Estimated by a model fitted to DFT

| compound | functional | remark | work of separation [J/m²] |
|---|---|---|---|
| orthorhombic Ge₂ON₂(110) covered by cubic Ge(110) | surrogate r2SCAN+rVV10 | - | 1.57 |
| P2/c YTaO4(010) on P63mc CdS(10-10) | surrogate r2SCAN+rVV10 | - | 0.61 |
| P4/nmm ZrS(001) on Pca21 HfO2(100) | surrogate r2SCAN+rVV10 | this method failed a lab check: work of separation | 1.78 |
| tetragonal Rb₂HgO₂(001) covered by tetragonal ScPO₄(110) | surrogate r2SCAN+rVV10 | - | 0.29 |
| rhombohedral RbDyO₂(0001) covered by tetragonal Ti₂N(110) | surrogate r2SCAN+rVV10 | this method failed a lab check: work of separation | 0.44 |
| rhombohedral Ba₂NF(01-12) covered by tetragonal Ti₅Si₄(100) | surrogate r2SCAN+rVV10 | this method failed a lab check: work of separation | 1.51 |
| cubic Cu₃TaTe₄(100) covered by cubic CsCl(100) | surrogate r2SCAN+rVV10 | - | 0.48 |
| cubic GaSb(110) covered by tetragonal Mo₅Ge₃(101) | surrogate r2SCAN+rVV10 | this method failed a lab check: work of separation | 1.94 |